Surrogate-model predictions

crystal, theory, remark, W_sep [J/m²]
GaAs(100) deposited on SrTiN2(001), surrogate r²SCAN+rVV10, -, 1.27
AlGaN2(100) [wurtzite (11-20)] deposited on Ar(100), surrogate r²SCAN+rVV10, -, 0.15
LaCu2(10-11) deposited on CoSi(100), surrogate r²SCAN+rVV10, -, 2.76
Pm-3m TlBr(110) on R-3m Sr2NBr(10-14), surrogate r²SCAN+rVV10, -, 0.66
HoTl(110) deposited on Ni3C(10-14), surrogate r²SCAN+rVV10, -, 3.46
Ti(0001) on NbSi2(11−21) (C40 structure), surrogate r²SCAN+rVV10, "this method has passed no lab check, and failed one on pairs that react", 4.37
HfTe2(0001) deposited on Bi2Se3(0001), surrogate r²SCAN+rVV10, this method failed a lab check: work of separation, 0.28
CuSbS2(001) deposited on RuGa2(010), surrogate r²SCAN+rVV10, -, 1.36
I41/amd YSi2(103) on R-3m LaCuO2(01-12), surrogate r²SCAN+rVV10, this method failed a lab check: work of separation, 1.09
Fddd TiSi2(111) on P-6m2 WC(10-10), surrogate r²SCAN+rVV10, -, 2.91
P63/mmc Ta4AlC3(0001) on Fddd RuGa2(001), surrogate r²SCAN+rVV10, this method failed a lab check: work of separation, 4.44
TaO2(100) deposited on ScAlN2(010) [wurtzite (10-10)], surrogate r²SCAN+rVV10, this method failed a lab check: work of separation, 2.57
FeCo(110) deposited on LaP(100), surrogate r²SCAN+rVV10, this method failed a lab check: work of separation, 2.17
Bi2OS2(001) deposited on CaSe(100), surrogate r²SCAN+rVV10, -, 0.36
Y(0001) deposited on YAlO3(001) (orthorhombic perovskite type), surrogate r²SCAN+rVV10, this method failed a lab check: a work of adhesion's change between two substrates, 2.1
CeO2(110) deposited on Cu3NbSe4(110), surrogate r²SCAN+rVV10, -, 0.9
ZrRh3(100) deposited on BeO(0001)B, surrogate r²SCAN+rVV10, this method failed a lab check: work of separation, 1.51
Co2MnSi(110) deposited on BiOI(001), surrogate r²SCAN+rVV10, this method failed a lab check: work of separation, 0.42
Al(110) deposited on TaB2(10-11), surrogate r²SCAN+rVV10, -, 2.14
P63/mmc Ta4AlC3(0001) on I4/mmm BaO2(001), surrogate r²SCAN+rVV10, this method failed a lab check: work of separation, 5.35
Nb3Si2(110) deposited on PtGe2(010), surrogate r²SCAN+rVV10, -, 3.42
Ti(0001) deposited on TiSi-terminated Ti5Si3(0001) (Mn5Si3 type), surrogate r²SCAN+rVV10, "this method has passed no lab check, and failed one on pairs that react", 4.3
Pt(110) deposited on AlInN2(010) [wurtzite (10-10)], surrogate r²SCAN+rVV10, this method failed a lab check: work of separation, 2.78
CuZn(110) deposited on InTaO4(−111) (wolframite type), surrogate r²SCAN+rVV10, this method failed a lab check: a work of adhesion's change between two substrates, 1.06
GaAs(111)A deposited on hexagonal ZnS(0001)A, surrogate r²SCAN+rVV10, -, 1.07
Ni2Si(101) deposited on ZrB2(11-20), surrogate r²SCAN+rVV10, -, 4.35
Be(10-10) deposited on FeSi(100), surrogate r²SCAN+rVV10, this method failed a lab check: work of separation, 3.58
Li(110) deposited on WO2(100) (tugarinovite type), surrogate r²SCAN+rVV10, "this method has passed no lab check, and failed one on pairs that react", 1.88
Pnma LaYO3(100) on Fm-3m GeTe(110), surrogate r²SCAN+rVV10, -, 1.01
AlF3(11-20) deposited on Ba3MgNb2O9(11-20), surrogate r²SCAN+rVV10, -, 1.95
AgMg(110) deposited on KBr(110) (rock salt type), surrogate r²SCAN+rVV10, this method failed a lab check: a work of adhesion's change between two substrates, 0.33
Pm-3m ScPt(111) on I4/mcm Ni2B(211), surrogate r²SCAN+rVV10, -, 3.3